Machine-learning estimates, not calculations

Formula	Functional	Remark	Result
cubic Laves phase PrPt₂(100) deposited on cubic ZnSe(110)	ML-predicted r²SCAN+rVV10	this method failed a lab check: work of separation	work of separation per unit area 1.6 J/m2
fcc Ni(110) deposited on cubic Rb₂SnCl₆(110)	ML-predicted r²SCAN+rVV10	this method failed a lab check: work of separation	work of separation per unit area 1.3 J/m2
hexagonal Sc₅Ge₃(101̄0) deposited on cubic ZnAl₂O₄(110)	ML-predicted r²SCAN+rVV10	this method failed a lab check: work of separation	work of separation per unit area 2.5 J/m2
orthorhombic PtSi(011) deposited on orthorhombic Pd₃S(001)	ML-predicted r²SCAN+rVV10	-	work of separation per unit area 2.8 J/m2
P4/mmm FePt(101) on Cmcm BaPd(010)	ML-predicted r²SCAN+rVV10	-	work of separation per unit area 1.6 J/m2
orthorhombic AgCuS(010) deposited on cubic Li₂S(110)	ML-predicted r²SCAN+rVV10	-	work of separation per unit area 0.6 J/m2
F-43m CdSe(110) on Fm-3m Rb2O(111)	ML-predicted r²SCAN+rVV10	-	work of separation per unit area 0.3 J/m2
cubic BP(110) deposited on tetragonal CuAlSe₂(110)	ML-predicted r²SCAN+rVV10	-	work of separation per unit area 1.2 J/m2
hexagonal Ti(101̄1) deposited on cubic LaNi₂(111)	ML-predicted r²SCAN+rVV10	-	work of separation per unit area 2.9 J/m2
hexagonal Ti₅Si₃(101̄0) deposited on fcc Co(100)	ML-predicted r²SCAN+rVV10	-	work of separation per unit area 5.2 J/m2
cubic NbO(100) deposited on monoclinic ZrTe₃(001)	ML-predicted r²SCAN+rVV10	-	work of separation per unit area 1.9 J/m2
cubic CdTe(111)B deposited on trigonal SrMg₂Sb₂(0001)	ML-predicted r²SCAN+rVV10	-	work of separation per unit area 0.8 J/m2
tetragonal ZnCN₂(100) deposited on rhombohedral Ga₂O₃(101̄1)	ML-predicted r²SCAN+rVV10	-	work of separation per unit area 1 J/m2
orthorhombic Ni₂Ge(001) deposited on cubic RuGe(100)	ML-predicted r²SCAN+rVV10	this method failed a lab check: work of separation	work of separation per unit area 3.4 J/m2
hexagonal Pt₂Si₃(101̄0) deposited on cubic ZrRh₃(100)	ML-predicted r²SCAN+rVV10	-	work of separation per unit area 4.3 J/m2
NiAl(110) bonded to Mo₂N(101)	ML-predicted r²SCAN+rVV10	this method has passed no lab check, and failed one on pairs that react	interface separation energy 3 J/m2